Estimates for ideal, clean interfaces

{"formula": "monoclinic InGa3N4(010) [wurtzite (11-20)] covered by hexagonal InN(10-10)", "xc": "surrogate r²SCAN+rVV10", "ideal work of separation [J m⁻²]": 1.8}
{"formula": "orthorhombic Al2TiO5(010) covered by monoclinic NbSe3(001)", "xc": "surrogate r²SCAN+rVV10", "remark": "this method failed a lab check: work of separation", "ideal work of separation [J m⁻²]": 0.7}
{"formula": "Pm-3m VTc(110) on P-3m1 PdTe2(0001)", "xc": "surrogate r²SCAN+rVV10", "ideal work of separation [J m⁻²]": 2.4}
{"formula": "hexagonal CdSe(11-20) covered by half-Heusler NdPdBi(110)", "xc": "surrogate r²SCAN+rVV10", "ideal work of separation [J m⁻²]": 1}
{"formula": "I4/mcm V5Si3(110) on F-43m GaAs(110)", "xc": "surrogate r²SCAN+rVV10", "remark": "this method failed a lab check: work of separation", "ideal work of separation [J m⁻²]": 2.6}
{"formula": "Cmcm ZrSi2(010) on I4/mmm TiGa3(001)", "xc": "surrogate r²SCAN+rVV10", "ideal work of separation [J m⁻²]": 4.3}
{"formula": "cubic LaMg(110) covered by cubic Fe4N(100)", "xc": "surrogate r²SCAN+rVV10", "ideal work of separation [J m⁻²]": 2.5}
{"formula": "P-421c Pd4S(001) on Ibam V6Si5(010)", "xc": "surrogate r²SCAN+rVV10", "ideal work of separation [J m⁻²]": 4.6}
{"formula": "orthorhombic Ca3VN3(001) covered by Nowotny–Juza LiZnN(110)", "xc": "surrogate r²SCAN+rVV10", "ideal work of separation [J m⁻²]": 1.5}
{"formula": "Pm-3m Fe4N(110) on P42/nmc Nb4O5(100)", "xc": "surrogate r²SCAN+rVV10", "ideal work of separation [J m⁻²]": 3.3}
{"formula": "Ce(001) on LaAlO3(10−10) (rhombohedral perovskite structure)", "xc": "surrogate r²SCAN+rVV10", "remark": "this method failed a lab check: a work of adhesion's change between two substrates", "ideal work of separation [J m⁻²]": 1.5}
{"formula": "TaN(10-10) [P-62m] covered by CsCl-type YAg(100)", "xc": "surrogate r²SCAN+rVV10", "ideal work of separation [J m⁻²]": 4.1}
{"formula": "trigonal TiS2(0001) covered by cubic CaSe(100)", "xc": "surrogate r²SCAN+rVV10", "ideal work of separation [J m⁻²]": 0.4}
{"formula": "rhombohedral CsICl2(01-12) covered by face-centered cubic Pt(100)", "xc": "surrogate r²SCAN+rVV10", "remark": "this method failed a lab check: work of separation", "ideal work of separation [J m⁻²]": 0.7}
{"formula": "Cmc21 MoP2(010) on R-3m TlBiTe2(10-14)", "xc": "surrogate r²SCAN+rVV10", "remark": "this method failed a lab check: work of separation", "ideal work of separation [J m⁻²]": 0.6}
{"formula": "Hf(0001)/OsO2(110) (rutile structure) stack", "xc": "surrogate r²SCAN+rVV10", "remark": "this method has passed no lab check, and failed one on pairs that react", "ideal work of separation [J m⁻²]": 5.2}
{"formula": "cubic Cs2PtCl6(100) covered by 4H SiC(11-20)", "xc": "surrogate r²SCAN+rVV10", "ideal work of separation [J m⁻²]": 0.4}
{"formula": "Fd-3m ScNi2(110) on I41md TaP(001)", "xc": "surrogate r²SCAN+rVV10", "ideal work of separation [J m⁻²]": 5.1}
{"formula": "Pt(111)/C(111) (diamond structure) stack", "xc": "surrogate r²SCAN+rVV10", "remark": "this method failed its lab check", "ideal work of separation [J m⁻²]": 2.1}
{"formula": "P4/mbm Hf3Si2(100) on Fm-3m PaAs(100)", "xc": "surrogate r²SCAN+rVV10", "ideal work of separation [J m⁻²]": 2.3}
{"formula": "InSe(0001) [P63/mmc] covered by grossite CaAl4O7(110)", "xc": "surrogate r²SCAN+rVV10", "ideal work of separation [J m⁻²]": 0.4}
{"formula": "P-3m1 Sb2Te(0001) on R-3m RbLaO2(0001)", "xc": "surrogate r²SCAN+rVV10", "remark": "this method failed a lab check: work of separation", "ideal work of separation [J m⁻²]": 0.3}
{"formula": "cubic C(110) covered by monoclinic BiVO4(010)", "xc": "surrogate r²SCAN+rVV10", "ideal work of separation [J m⁻²]": 2}
{"formula": "zircon-type CaCrO4(101) covered by cubic KZnF3(110)", "xc": "surrogate r²SCAN+rVV10", "ideal work of separation [J m⁻²]": 0.7}
{"formula": "hexagonal NiSb(10-11) covered by inverse perovskite Ti3InN(100)", "xc": "surrogate r²SCAN+rVV10", "ideal work of separation [J m⁻²]": 3.2}
{"formula": "cubic TiW(100) [bcc (100)] covered by tetragonal SrGa4(101)", "xc": "surrogate r²SCAN+rVV10", "ideal work of separation [J m⁻²]": 3.3}
{"formula": "Fd-3m YNi2(100) on P63/m Nb3Te4(10-10)", "xc": "surrogate r²SCAN+rVV10", "ideal work of separation [J m⁻²]": 2}
{"formula": "P213 PtAl(110) on P63/mmc Be(0001)", "xc": "surrogate r²SCAN+rVV10", "ideal work of separation [J m⁻²]": 3.1}
{"formula": "Be(0001)/NbSi2(11−21) (C40 structure) stack", "xc": "surrogate r²SCAN+rVV10", "remark": "this method has passed no lab check, and failed one on pairs that react", "ideal work of separation [J m⁻²]": 2.9}
{"formula": "cubic YSe(100) covered by tetragonal Ni3P(110)", "xc": "surrogate r²SCAN+rVV10", "ideal work of separation [J m⁻²]": 2}
{"formula": "inverse perovskite Ti3InN(110) covered by hexagonal SrPd5(10-10)", "xc": "surrogate r²SCAN+rVV10", "ideal work of separation [J m⁻²]": 5}
{"formula": "tetragonal PbClF(001) covered by tetragonal Pt2Si(100)", "xc": "surrogate r²SCAN+rVV10", "remark": "this method failed a lab check: work of separation", "ideal work of separation [J m⁻²]": 0.5}